{"formula": "SrLiTeF", "sg": "P4/nmm", "xc": "ML-r2SCAN meta-GGA", "volume [Å³ per atom]": 22.2}
{"formula": "NaTbTl3RhF10", "sg": "P1", "xc": "ML-r2SCAN meta-GGA", "volume [Å³ per atom]": 15.8}